A fitted model's guesses for possibly hypothetical materials (not simulated directly)

| formula | space group | system | functional | remark | result |
|---|---|---|---|---|---|
| Fe6 Hf3 Ni2 Se16 Ti1 | P2₁ | - | ML-hybrid DFT (HSE06) | - | estimated Eg 1.00 eV |
| platinum(100)/1L lead iodide | - | - | ML-r²SCAN+rVV10 | - | rigid work of separation 1.54 J/m² |
| monolayer GaTe on Re(10-10) | - | - | ML-r²SCAN+rVV10 with HSE06 band edges | this method failed a lab check | n-type SBH 0.86 eV |
| Cs4NaCuO2S | P4/mmm | - | ML-r²SCAN+rVV10 | - | hole mass 2.88 m_0 |
| YCu3Sc2S6 | R3 | - | ML-DFT (r2SCAN) | - | bulk modulus 84 GPa |
| B4 La7 O21 Pb1 | P1̄ | substitutional Si on the B site, in the growth that favours it most | ML-r²SCAN with HSE06 band edges | further charges may be stable | defect formation energy E^f for a mid-gap Fermi level 0.71 eV |
| amorphous Si₀.₇K₀.₂B₀.₁O₁.₆₅ | - | - | ML-r²SCAN with HSE06's shift | a learned potential made the glass; this method failed a lab check | estimated Tauc band gap 6.75 eV |
| Cd3 O8 V2 | P2₁/c | interstitial O | ML-DD-RSH-CAM | further charges may be stable | charge-state transition level (0/1+) referenced to the VBM 2.02 eV |
| Ca5 Ge10 Y4 | Amm2 | - | ML-r²SCAN, quasi-harmonic to first order | - | mean linear thermal expansion coefficient at 300 K from r2SCAN 13.9 ppm/°C |
| B6 Mg1 O12 Ra2 | R3̄ | - | ML-DFT (r2SCAN) | - | static relative permittivity 7.4 |
| calcium molybdate (112) with a silver(001) overlayer | - | - | ML-r²SCAN+rVV10 with HSE06 band edges | - | n-type SBH 0.63 eV |
| Co4Pt5 | I4/mmm | (301) surface | ML-DFT (r2SCAN) | - | fluorine adsorption energy calculated with the r²SCAN functional -0.56 eV |
| Bi solute in Ta at 800 K | - | - | ML-DFT (r2SCAN) | - | Gibbs free energy of grain boundary segregation -0.70 eV |
| Ag3 Ga9 P6 Se2 Te4 | Pm | - | ML-DFT (r2SCAN) | - | formation energy -0.40 eV/atom |
| bismuth oxysulphide | I4/mmm | (001) slab, from the bulk band edges | ML-hybrid DFT (HSE06) | - | E_vac − E_VBM 5.92 eV |
| NiSeO4 | P2/c | (010) surface, from the bulk band edges | ML-r²SCAN+U | - | E_vac − E_VBM 7.90 eV |
| Mn4 N3 O1 | Pm3̄m | - | ML-DFT (r2SCAN) | - | electron-phonon resistivity at 300 K 38.9 μΩ·cm |
| strontium molybdate (001)/Bi₂In₄S₉(100) stack | - | - | ML-r²SCAN+rVV10 | this method failed a lab check | work of separation 0.38 J/m² |
| amorphous SiO₂–HfO₂ dielectric stack incorporating a layer of Rb–Ta–O with cation fractions of 50% Rb and 50% Ta | - | - | ML-DFT (r2SCAN) | a learned potential made the glass; this method failed a lab check; the HfO2 is largely crystalline | Vth change -1.183 V |
| Cr6 H7 O2 Ta1 | P1̄ | - | ML-r²SCAN+rVV10 | - | hole mass 4.8 m_0 |
| B1 N2 Na3 | I4̄2m | N vacancy | ML-hybrid DFT (HSE06) | further charges may be stable | charge-state transition level (1-/0) referenced to the VBM 3.25 eV |
| Ca1 Li1 Mg2 N4 Sc1 Sr1 | P2₁/m | (201) slab | ML-DFT (r2SCAN) | - | E_surf 1.03 J/m² |
| In0.5Al0.25Ga0.25As/Al0.375Ga0.625As0.6875Sb0.3125 on InP(001) | - | - | ML-HSE06+SOC | this method failed a lab check | Ec(Al₀.₃₇₅Ga₀.₆₂₅As₀.₆₈₇₅Sb₀.₃₁₂₅) - Ec(In₀.₅Al₀.₂₅Ga₀.₂₅As) 0.44 eV |
| IrAsSe | P21 | - | ML-DFT (r2SCAN) | - | conduction-band effective mass 0.66 m_0 |